| formula | theory | n-type barrier height [eV] |
|---|---|---|
| Fe(110) on rock salt-type BaO(001) | ML-r2SCAN+rVV10 with HSE06 band edges | 0.7 |
| Ru(0001) on M′-fergusonite-type YTaO$_4$(−111) | ML-r2SCAN+rVV10 with HSE06 band edges | 2.0 |